Rough figures, taken from calculations and perturbed at random.

Our approximate HSE06 estimate of the segregation energy (from the interior of In0.5Ga0.5As) for Cl as an interstitial at the interface of In0.5Ga0.5As on InP(001) (1.43×10¹⁴ per cm²) (remark: a nearly equal site gives another shift) is 0.17 eV.
Note on As in place of Ge or Si at the interface of Ge on Si0.25Ge0.75(001) (1.59×10¹⁴ per cm²) (remark: the alloy is an ordered stand-in): segregation energy (from the interior of Ge) with approximate r2SCAN is about -0.07 eV.
For an interfacial Sn_Ge or Sn_Si defect in the Si₀.₇₅Ge₀.₂₅/Si(110) heterostructure (areal density 1.19 × 10¹⁴ cm⁻²) (remark: the alloy is an ordered stand-in), we find the approximate r2SCAN segregation energy (from the interior of Si) to be about -0.03 eV.
The short answer is that the approximate r2SCAN segregation energy (from the interior of Ge) for interstitial Br at the Ge/Si(111) interface (areal density 1.95 × 10¹⁴ cm⁻²) (remark: another sort of site lies lower) is about 0.0 eV.
The entry for Bi in place of Ge or Si at the interface of Si0.5Ge0.5 on Si(110) (1.19×10¹⁴ per cm²) (remark: the alloy is an ordered stand-in) records the approximate HSE06 segregation energy (from the interior of Si0.5Ge0.5) as about -0.08 eV.
In approximate r2SCAN, the segregation energy (from the interior of AlN) associated with substitutional As on the N site at the AlN/GaN(0001) interface (areal density 0.71 × 10¹⁴ cm⁻²) is -1.45 eV.
We report the approximate r2SCAN segregation energy (from the interior of Si0.25Ge0.75) for Pb in place of Ge or Si at the interface of Ge on Si0.25Ge0.75(001) (0.79×10¹⁴ per cm²) (remark: the alloy is an ordered stand-in) as about 0.02 eV.
For the segregation energy (from the interior of Si0.25Ge0.75) for Tl in place of Ge or Si at the interface of Ge on Si0.25Ge0.75(001) (1.59×10¹⁴ per cm²) (remark: the alloy is an ordered stand-in), the approximate HSE06 value is about -0.14 eV.
With the approximate r2SCAN functional, the segregation energy (from the interior of GaAs) for Ge in place of Ga or In at the interface of In0.25Ga0.75As on GaAs(001) (1.56×10¹⁴ per cm²) works out to about -0.07 eV.
Modelling Zn in place of Si at the interface of GaP on Si(001) (1.69×10¹⁴ per cm²) with approximate HSE06, one finds that the segregation energy (from the interior of Si) is about -1.01 eV.
Going by approximate r2SCAN, the segregation energy (from the interior of Ge) for interstitial chlorine at the interface of GaAs grown on (001)-oriented germanium (areal density 1.55 × 10¹⁴ cm⁻²) (remark: another sort of site lies lower) should be about -0.2 eV.
[approximate r2SCAN] The segregation energy (from the interior of Si) for substitutional C on Ge or Si sites at the Ge/Si(111) interface (areal density 0.65 × 10¹⁴ cm⁻²) is 0.0 eV.
